Task: estimate the ML-HSE06 result for Tl2Ge2O7 (#2).
Answer: estimated energy gap 1.91 eV

Q: What does ML-HSE06 give for Sr2K2Si2O7 (#194)?
A: The estimated energy gap is 5.33 eV.

Task: estimate the ML-HSE06 result for OsSbS (#43).
Answer: estimated energy gap 1.61 eV

Task: estimate the ML-G0W0 with spin-orbit coupling result for GaGeSiAs (R3m).
Answer: estimated energy gap 1.15 eV

Q: What does ML-HSE06 give for PtCsF5 (#57)?
A: The estimated energy gap is 3.56 eV.

Task: estimate the ML-HSE06 result for La4RbKCs2Te4Se4 (#125).
Answer: estimated energy gap 1.90 eV

Task: estimate the ML-HSE06 result for C12H9WN2O2S (#2).
Answer: estimated energy gap 2.29 eV

Task: estimate the ML-HSE06 result for Tl4GeTe4 (#9).
Answer: estimated energy gap 1.16 eV

Task: estimate the ML-HSE06 result for Ca3Cu2Si3O13 (P21/c).
Answer: estimated energy gap 1.95 eV

Q: What does ML-HSE06 give for ThK2P2 (#164)?
A: The estimated energy gap is 1.86 eV.

Task: estimate the ML-HSE06 result for K2HfZn4Cd13Se2S18 (P1).
Answer: estimated energy gap 2.29 eV

Task: estimate the ML-HSE06 result for BiAsO3 (C2/c).
Answer: estimated energy gap 3.83 eV